# Surrogate-model predictions for possibly hypothetical materials (not calculations)

ML-r²SCAN+U gives La2Cu2MgO6 [I4/mmm] a formation energy from the elements of -2.51 eV per atom. ML-r²SCAN+U predicts that CuNiCoFeO4 [P2/c] has an effective hole mass of 4.2 m0. ML-r2SCAN meta-GGA predicts that Ti₄PdZn₅ [P4/mmm] has a formation energy from the elements of -0.29 eV per atom. ML-r²SCAN+U predicts that SrCa₃Mn₄O₁₂ [Pmc2₁] has an effective hole mass of 2.88 m0.